NbAsSe (space group Immm, no. 71), neutral Nb vacancy (V(Nb)), Nb-rich
functional: ML-r²SCAN
formation energy E_f: 3.24 eV